Neural-network predictions for real and hypothetical materials (not first-principles results)

Cu/AlSb(001) interface / ML-r2SCAN / interface energy 0.92 J/m²
Mg5Ga2 on In2AsP(110) / ML-r2SCAN / interface energy 0.03 J/m²
Ca/AlGaAs2(001) interface / ML-r2SCAN / interface energy -2.86 J/m²
TiNi2Ga on BeTe(001) / ML-r2SCAN / interface energy 0.81 J/m²
Ti2N/ZnTe(110) interface / ML-r2SCAN / interface energy 1.12 J/m²
Ti2N on BP(110) / ML-r2SCAN / interface energy 1.48 J/m²
AuIn2/O-terminated diamond(110) interface / ML-r2SCAN / interface energy 1.51 J/m²
Yb3Si5/diamond(111) interface / ML-r2SCAN / interface energy 3.39 J/m²
HfRh3/AlGaSb2(001) interface / ML-r2SCAN / interface energy 0.20 J/m²
PdSn4/InAlP2(001) interface / ML-r2SCAN / interface energy 0.60 J/m²
ZrB12 on ZnTe(110) / ML-r2SCAN / interface energy 1.69 J/m²
Pt2Ge/ZnO(0001) interface / ML-r2SCAN / interface energy 1.01 J/m²